Learned estimates of DFT results.

Ba2RaZrF10 [P21]; ML-r²SCAN; hole mass (along c) 18.9 m_e
GaFeBi₃Se₇ [P6₃, hexagonal]; ML-r²SCAN; hole mass (along c) 3.8 m_e
cesium bismuthide [P6₃cm, hexagonal]; ML-r2SCAN+rVV10; hole mass (along c) 3.0 m_e
Cu₂Gd₂Te₂SeS [P4mm, tetragonal]; ML-r²SCAN; hole mass (along c) 1.53 m_e
MnHg₂AsO₆ [I4/m, tetragonal]; ML-r2SCAN+U; hole mass (along c) 1.81 m_e
MnY₂KO₅ [Immm, orthorhombic]; ML-r2SCAN+rVV10; hole mass (along c) 3.1 m_e
VSrCsS₄ [P2₁/m, monoclinic]; ML-r2SCAN+rVV10; hole mass (along c) 4.2 m_e
BiNaSeS [R3m, rhombohedral]; ML-r2SCAN+rVV10; hole mass (along c) 3.4 m_e